Estimates, from a fitted model

For each compound: ML-estimated specific resistance [μΩ cm]; ML-estimated melting point T_m [K]; ML-estimated volume per atom [Å³]
BaCo₄P₁₂: 142 1500 14.8
AuGe₂Ni₄Y: 73 1400 14.7
Mn3AuO (space group Pm-3m): 115 1500 13.8
GaNW₂: 57 1900 12.9
Na19.2Rb4.8Si136: 74 1200 19.9
CrGe₃Sm₅: 272 1700 25
GaTi: 31.6 1700 16.0
TaSr: 39.9 1500 33
CrMn₄SiB₁.₈Hf₀.₂: 183 1800 10.6
Bi₂CuY: 29.9 1200 24
Cd₃Cu₉P₇Sr₂: 57 1200 16.7
cubic Ge₁₂Sc (space group Fm-3m): 49.5 810 19.6
Nb₃.₁₅Al₀.₈₅: 92 2000 17.6
CrGeAu: 186 1100 16.1
Bi0.97Te0.03 (space group R-3m): 105 560 35
Er5Si3: 134 2100 23
cubic Ba₀.₁₅Eu₀.₈₅PtO₃ (space group Pm-3m): 310 1800 12.7